| Formula | Space group | System | Functional | Remark | E$_{vac}$ − E$_{VBM}$ [eV] |
|---|---|---|---|---|---|
| SrMg$_3$Te$_4$ | P3m1 | (10$\bar{1}$1) surface | ML-r²SCAN+rVV10 | - | 5.31 |
| NaZnInSeS2 | R3m | (11-20) surface | ML-r²SCAN+D4 | - | 5.54 |
| CuRb3SiS3 | P-1 | (1-10) surface | ML-DFT-r2SCAN | - | 2.76 |
| Au8SnS6 | P4/mmm | (110) surface | ML-DFT-r2SCAN | - | 5.69 |
| NaGeS$_2$ | P$\bar{1}$ | (010) surface | ML-r²SCAN+rVV10 | - | 5.07 |
| InAl$_2$P$_3$ | P3m1 | (11$\bar{2}$0) surface | ML-DFT-r2SCAN | - | 5.73 |
| MgZn$_7$O$_8$ | P3m1 | (01$\bar{1}$4) surface | ML-DFT-r2SCAN | - | 5.94 |
| HgGe$_2$S$_4$ | I4/m | (001) surface | ML-r²SCAN+rVV10 | - | 6.11 |
| Ag2NbAsO6 | R-3 | (21-34) surface | ML-DFT-r2SCAN | - | 5.99 |
| BaCaCd2Sn2Se8 | I4/mcm | (100) surface | ML-DFT-r2SCAN | - | 6.10 |
| YAl$_4$N$_5$ | P6$_3$mc | (11$\bar{2}$0) surface | ML-DFT-r2SCAN | - | 4.37 |
| KCu3S2 | C2/m | (001) surface | ML-r²SCAN+rVV10 | - | 1.73 |
| Ca$_2$ZnMnO$_5$ | Ima2 | (100) surface | ML-DFT-r2SCAN | - | 5.26 |
| GePtO$_4$ | C2/c | (110) surface | ML-DFT-PBEsol | - | 7.06 |
| Al$_4$GeMoO$_9$ | Pmm2 | (001) surface | ML-DFT-r2SCAN | - | 5.44 |
| In2SnI2 | P-3m1 | (0001) surface | ML-r²SCAN+rVV10 | - | 5.01 |
| Cs$_2$CrF$_6$ | I4/mmm | (103) surface | ML-DFT-r2SCAN | - | 6.93 |
| NiGaAlO$_4$ | P4$_1$22 | (110) surface | ML-r²SCAN+U | - | 5.77 |
| K2MgZrMo4O16 | C2/m | (100) surface | ML-r²SCAN+rVV10 | - | 6.80 |
| BaIr$_4$Se$_8$ | C2/m | (112) surface | ML-DFT-r2SCAN | - | 4.85 |
| Ba$_3$Sc$_2$TeO$_9$ | P6$_3$mc | (10$\bar{1}$3) surface | ML-DFT-r2SCAN | - | 4.42 |
| TbVO4 | I41/a | (101) surface | ML-r²SCAN+rVV10 | 4f levels left out | 6.25 |
| HfSi$_3$C$_4$ | P3m1 | (11$\bar{2}$0) surface | ML-DFT-r2SCAN | - | 4.90 |
| W3TeSe5 | R3m | (11-20) surface | ML-r²SCAN+rVV10 | - | 4.96 |
| LaErFe2O6 | P4/mmm | (110) surface | ML-DFT-r2SCAN | 4f levels left out | 5.45 |
| NaGdPo$_2$ | R$\bar{3}$m | (12$\bar{3}$2) surface | ML-r²SCAN+rVV10 | - | 4.76 |
| Au$_3$LiTeS | I4$_1$md | (100) surface | ML-r²SCAN+rVV10 | - | 5.23 |
| RhF3 | R-3c | (01-12) surface | ML-DFT-r2SCAN | - | 7.62 |
| Pb$_2$SeS | R$\bar{3}$m | (0001) surface | ML-DFT-r2SCAN | - | 4.71 |
| Sr$_2$MgO$_2$Cl$_2$ | I4/mmm | (001) surface | ML-r²SCAN+rVV10 | - | 5.80 |
| tin carbide | P6$_3$mc | (11$\bar{2}$0) surface | ML-DFT-r2SCAN | - | 5.19 |
| Mn$_3$Se$_2$S$_4$ | Pbca | (102) surface | ML-DFT-r2SCAN | - | 5.27 |